Learned estimates of DFT results for known or invented materials (not calculations):

SrHBr₂ (No. 12) | ML-r2SCAN+rVV10 | mean electron effective mass: 0.65 electron masses
CdPa₂S₆ (No. 162) | ML-r2SCAN+rVV10 | mean electron effective mass: 5.4 electron masses
B₂H₄C₂SN (No. 2) | ML-r2SCAN+rVV10 | mean electron effective mass: 2.65 electron masses
Ba2Sr4Ti3S3F18 (P-62m) | ML-r2SCAN | mean electron effective mass: 14.4 electron masses
PuI₂Cl₆ (No. 15) | ML-r2SCAN+rVV10 | mean electron effective mass: 19.1 electron masses
C₁₂H₁₂BBrCdN₈ (No. 85) | ML-r2SCAN+rVV10 | mean electron effective mass: 4.3 electron masses
RbSrTaS4 (Pnma) | ML-r2SCAN+rVV10 | mean electron effective mass: 1.53 electron masses
Cs₄Cr(PO₄)₂ (No. 2) | ML-r2SCAN | mean electron effective mass: 9.1 electron masses
InGa3Te6 (P21/c) | ML-r2SCAN+rVV10 | mean electron effective mass: 0.57 electron masses
KPb₂Cl₅ (No. 140) | ML-r2SCAN+rVV10 | mean electron effective mass: 0.67 electron masses
CsCuAgHgF₆ (No. 194) | ML-r2SCAN | mean electron effective mass: 1.92 electron masses
Cs₄CuGaTe₄ (No. 50) | ML-r2SCAN+rVV10 | mean electron effective mass: 0.87 electron masses
La3ScSe6 (Cmc21) | ML-r2SCAN+rVV10 | mean electron effective mass: 1.58 electron masses
LuF₃ (No. 165) | ML-r2SCAN | mean electron effective mass: 0.98 electron masses
C₁₂H₈Cl₂MgO₄S₈ (No. 2) | ML-r2SCAN+rVV10 | mean electron effective mass: 5.0 electron masses
KTe₂O₆ (No. 12) | ML-r2SCAN | mean electron effective mass: 1.08 electron masses
Cs₃LiCd₂F₈ (No. 164) | ML-r2SCAN | mean electron effective mass: 0.61 electron masses
H₃NO₃ (No. 3) | ML-r2SCAN+rVV10 | mean electron effective mass: 8.8 electron masses
Ca2TeS (P63/mmc) | ML-r2SCAN+rVV10 | mean electron effective mass: 0.47 electron masses
Te₆H₇NO₆S₂ (No. 2) | ML-r2SCAN+rVV10 | mean electron effective mass: 1.03 electron masses
La₃TaO₇ (No. 63) | ML-r2SCAN | mean electron effective mass: 2.00 electron masses
MgAu₂HfO₄ (No. 60) | ML-r2SCAN | mean electron effective mass: 0.63 electron masses
Sn₃O₂F₂ (No. 14) | ML-r2SCAN+rVV10 | mean electron effective mass: 0.74 electron masses
C₁₂H₁₁N₅Sc (No. 4) | ML-r2SCAN+rVV10 | mean electron effective mass: 8.0 electron masses